Rough figures, taken from calculations and perturbed at random

## sapphire (Al2O3), single Y atom replacing Al in the first coordination shell of La occupying one Al site
approximate HSE06 results
stabilization energy of the pair in La_Al(0) + Y_Al(0) + e⁻ → La_Al–Y_Al(-1): 0.4 eV

## monoclinic HfO2, Si_Hf-Sr_Hf pair
approximate HSE06 results
remark: the host may rearrange around Si_Hf–Sr_Hf(0); the host may rearrange around Sr_Hf(0)
E_B (neutral): 2.24 eV